Mg₂TaPd₃Sb₃ (Cc, No. 9), C on the Sb site (C_Sb) | ML-r2SCAN with HSE06 band edges (remark: further charges may be stable) | transition level above valence band (0/-1) 0.04 eV
LaAsS4 (I41/acd), Cr on La's site | ML-r2SCAN+rVV10 with HSE06 band edges (remark: further charges may be stable) | transition level above valence band (0/-1) 1.68 eV
GeNb₂O₇ (Cm, No. 8), In on the Nb site (In_Nb) | ML-DFT-HSE06 (remark: further charges may be stable) | transition level above valence band (0/-1) 0.99 eV
YTaO₄ (P2/c, No. 13), Re on the Ta site (Re_Ta) | ML-r2SCAN with HSE06 band edges (remark: further charges may be stable) | transition level above valence band (0/-1) 4.22 eV
BaSrMgP₂ (Cmc2₁, No. 36), C on the P site (C_P) | ML-DFT-HSE06 (remark: further charges may be stable) | transition level above valence band (0/-1) 0.87 eV
ordered Na₁.₅Li₀.₅O (Ibam, No. 72), O self-interstitial (Oᵢ) | ML-DFT-HSE06 (remark: further charges may be stable) | transition level above valence band (0/-1) 2.68 eV
MgIn₂S₄ (Fd-3m, No. 227), Zn on the In site (Zn_In) | ML-DD-RSH-CAM (remark: further charges may be stable) | transition level above valence band (0/-1) 0.96 eV
ordered Mg₀.₅Hg₀.₅SiP₂ (I-4, No. 82), Li on the Mg site (Li_Mg) | ML-DFT-HSE06 (remark: further charges may be stable) | transition level above valence band (0/-1) 0.10 eV
lambda-PrBO₃, Be on the B site (Be_B) | ML-r2SCAN with HSE06 band edges (remark: further charges may be stable; 4f levels left out) | transition level above valence band (0/-1) 1.23 eV
ZnSiAsP (I2₁2₁2₁, No. 24), Li on the Zn site (Li_Zn) | ML-DD-RSH-CAM (remark: further charges may be stable) | transition level above valence band (0/-1) 0.02 eV
In4AsP3 (P-43m), O on P's site | ML-r2SCAN+rVV10 with HSE06 band edges (remark: further charges may be stable) | transition level above valence band (0/-1) 1.14 eV
ordered Hg₀.₅Cd₀.₅Te₀.₅S₀.₅ (R3m, No. 160), Li on the Hg site (Li_Hg) | ML-r2SCAN+rVV10 with HSE06 band edges (remark: further charges may be stable) | transition level above valence band (0/-1) 0.02 eV
Na₂CdGe₂Se₆ (Cc, No. 9), Na vacancy (V_Na) | ML-r2SCAN with HSE06 band edges (remark: further charges may be stable) | transition level above valence band (0/-1) 0.60 eV
chalcopyrite AgInTe₂, Te vacancy (V_Te) | ML-DD-RSH-CAM (remark: further charges may be stable) | transition level above valence band (0/-1) 0.99 eV
SiO₂ (R3m, No. 160), O-on-Si antisite (O_Si) | ML-DD-RSH-CAM (remark: further charges may be stable) | transition level above valence band (0/-1) 5.51 eV
TeS2 (P2/c), As on S's site | ML-DD-RSH-CAM (remark: further charges may be stable) | transition level above valence band (0/-1) 0.81 eV
CdSnN₂ (P6₃, No. 173), Al on the Sn site (Al_Sn) | ML-DFT-HSE06 (remark: further charges may be stable) | transition level above valence band (0/-1) 0.19 eV
BeGeAs₂ (I-42d, No. 122), Ge-on-As antisite (Ge_As) | ML-DFT-HSE06 (remark: further charges may be stable) | transition level above valence band (0/-1) 0.24 eV
Sn(SeO₃)₂ (P2₁/c, No. 14), P on the O site (P_O) | ML-DFT-HSE06 (remark: further charges may be stable) | transition level above valence band (0/-1) 3.26 eV
BAs (F-43m), S on As's site | ML-DD-RSH-CAM (remark: further charges may be stable) | transition level above valence band (0/-1) 2.04 eV
IrO2 (Pnnm), Mo on Ir's site | ML-DFT-HSE06 (remark: further charges may be stable) | transition level above valence band (0/-1) 1.39 eV
Sb₂OS₂ (P-1, No. 2), N on the S site (N_S) | ML-r2SCAN+rVV10 with HSE06 band edges (remark: further charges may be stable) | transition level above valence band (0/-1) 0.28 eV
Ag₂ZnSnSe₃S (Cm, No. 8), Ag vacancy (V_Ag) | ML-DFT-HSE06 (remark: further charges may be stable) | transition level above valence band (0/-1) 0.06 eV
Ca₂V₂O₇ (C2/m, No. 12), Cu on the Ca site (Cu_Ca) | ML-DFT-HSE06 (remark: further charges may be stable) | transition level above valence band (0/-1) 3.20 eV